Estimates for ideal, clean interfaces

surrogate r2SCAN+rVV10 gives Ta3N5(110) with a Bi(0001) overlayer (remark: this method failed its lab check) a reversible work per unit area to separate the interface into two free surfaces of 0.6 J m-2. surrogate r2SCAN+rVV10 predicts that Ti(10-11) [P6_3/mmc] on a KMgH3(110) [Pm-3m] substrate (remark: this method failed a lab check: work of separation) has a work per unit area to separate the interface into two free surfaces of 1.8 J m-2. surrogate r2SCAN+rVV10 predicts that TaB(001) [Cmcm] on a Ba2Bi2O5(100) [P2_1/c] substrate (remark: this method failed a lab check: work of separation) has a work per unit area to separate the interface into two free surfaces of 1.9 J m-2. surrogate r2SCAN+rVV10 gives TaGe2(10-10) [P6_222] on a PbS(110) [Fm-3m] substrate (remark: this method failed a lab check: work of separation) a work per unit area to separate the interface into two free surfaces of 1.4 J m-2. surrogate r2SCAN+rVV10 predicts that KTaO3(110) [Pm-3m] on a Sr3SiO(100) [Pnma] substrate has a work per unit area to separate the interface into two free surfaces of 1.1 J m-2. surrogate r2SCAN+rVV10 gives P6422 TaSi2(10-10) on Fm-3m YH2(111) a work per unit area to separate the interface into two free surfaces of 2.1 J m-2. surrogate r2SCAN+rVV10 predicts that Ta(110) [Im-3m] on a B2O3(01-11) [P3_121] substrate (remark: this method failed a lab check: work of separation) has a work per unit area to separate the interface into two free surfaces of 1 J m-2. surrogate r2SCAN+rVV10 gives NbAs2(001) [C2/m] on a BiVO4(010) [C2/c] substrate (remark: this method failed a lab check: work of separation) a work per unit area to separate the interface into two free surfaces of 1.9 J m-2. surrogate r2SCAN+rVV10 gives TiN(100) [Fm-3m] on a TaRu(101) [P4/mmm] substrate a work per unit area to separate the interface into two free surfaces of 3.4 J m-2. surrogate r2SCAN+rVV10 gives CrB(010) [Cmcm] on an AgInSe2(110) [I-42d] substrate (remark: this method failed a lab check: work of separation) a work per unit area to separate the interface into two free surfaces of 2.2 J m-2. surrogate r2SCAN+rVV10 gives Fm-3m Cu(111) on I-42d SiO2(101) (remark: this method failed a lab check: work of separation) a work per unit area to separate the interface into two free surfaces of 1.7 J m-2. surrogate r2SCAN+rVV10 predicts that ScS(100) [Fm-3m] on a LaMg3(110) [Fm-3m] substrate has a work per unit area to separate the interface into two free surfaces of 1 J m-2.